Within ML-DFT-r2SCAN, CsHo$_{2}$Cu$_{3}$S$_{5}$ (space group Cmcm, no. 63) is found to have a T$_{Debye}$ of 299 K.
Within ML-DFT-r2SCAN, ZnAl$_{2}$TeS$_{6}$ (space group C2/c, no. 15) is found to have a T$_{Debye}$ of 303 K.
Within ML-DFT-r2SCAN, Ti4Mn3Rh (space group R-3m) is found to have a T$_{Debye}$ of 449 K.
Within ML-DFT-r2SCAN, Th$_{21}$Al$_{7}$Ga$_{4}$Si$_{15}$Au$_{7}$ (space group P3m1, no. 156) is found to have a T$_{Debye}$ of 275 K.
Sc$_{12}$Cu$_{2}$Ag$_{3}$Pd$_{4}$Pt$_{3}$ (space group P2$_{1}$, no. 4) was studied in ML-DFT-r2SCAN, where its T$_{Debye}$ equals 277 K.
Within ML-r2SCAN+rVV10, Ag$_{2}$AlGeTe$_{4}$ (space group Pmn2$_{1}$, no. 31) is found to have a T$_{Debye}$ of 155 K.
Li$_{2}$Sc$_{2}$ZrS$_{6}$ (space group P-31m, no. 162) was studied in ML-DFT-r2SCAN, where its T$_{Debye}$ equals 408 K.
Within ML-DFT-r2SCAN, Cd2NiAl (space group F-43m) is found to have a T$_{Debye}$ of 282 K.
V$_{5}$Mg$_{6}$ (space group P6$_{3}$/mcm, no. 193) was studied in ML-DFT-r2SCAN, where its T$_{Debye}$ equals 426 K.
Within ML-DFT-r2SCAN, AlZnAgMo (space group P2$_{1}$/m, no. 11) is found to have a T$_{Debye}$ of 365 K.
Within ML-DFT-r2SCAN, Ir$_{2}$ZrPd (space group Cmcm, no. 63) is found to have a T$_{Debye}$ of 359 K.
Ti2MnGa (space group Fm-3m) was studied in ML-DFT-r2SCAN, where its T$_{Debye}$ equals 455 K.
Sc12In5Se5N2 (space group C2/m) was studied in ML-DFT-r2SCAN, where its T$_{Debye}$ equals 372 K.
Within ML-DFT-r2SCAN, Zr$_{6}$RhMn (space group I4/mmm, no. 139) is found to have a T$_{Debye}$ of 287 K.
Within ML-DFT-r2SCAN, ordered Zn$_{0.5}$Mg$_{0.5}$Se (space group P-4m2, no. 115) is found to have a T$_{Debye}$ of 263 K.
Within ML-DFT-r2SCAN, Sr8ThAl6Ru3Pt4 (space group Pccm) is found to have a T$_{Debye}$ of 225 K.